Approximate values from a learned model for known or invented materials

When cubic Cr$_{6}$CaO$_{8}$(111) surface (space group Fm$\bar{3}$m, cubic) is calculated with ML-RPBE, the adsorption energy of CO by RPBE is -1.18 eV.

We ran ML-RPBE on orthorhombic CuMn$_{3}$Si$_{3}$Ge(101) surface (space group Pnma, orthorhombic) and found that its adsorption energy of C by RPBE is 2.41 eV.

We ran an ML model of the study of adsorption in HSE06+D4 (starting from r2SCAN's structures) on cubic CuPtZrSc(110) surface (space group F$\bar{4}$3m, cubic) and found that its adsorption energy of OH by HSE06+D4 is -2.36 eV.

When rhombohedral LuVC$_{2}$(10$\bar{1}$4) surface (space group R$\bar{3}$m, rhombohedral) is calculated with an ML model of the study of adsorption in HSE06+D4 (starting from r2SCAN's structures), the adsorption energy of NH3 by HSE06+D4 is -1.05 eV.

When the (10-11) surface of InMg6Te8 (space group R-3) is calculated with ML-RPBE, the adsorption energy of H by RPBE is 0.02 eV.

When the P₂PrTe₂ (001) surface (space group I4/mmm) is calculated with ML-r²SCAN, the adsorption energy of COOH by r2SCAN is -0.09 eV.

When tetragonal CoMo$_{4}$V(110) surface (space group P4/mmm, tetragonal) is calculated with ML-r²SCAN, the adsorption energy of F by r2SCAN is -1.78 eV.

When hexagonal VLa$_{2}$N(10$\bar{1}$0) surface (space group P6$_{3}$/mmc, hexagonal) is calculated with an ML model of the study of adsorption in HSE06 (starting from r2SCAN's structures), the adsorption energy of H by HSE06 is -0.97 eV.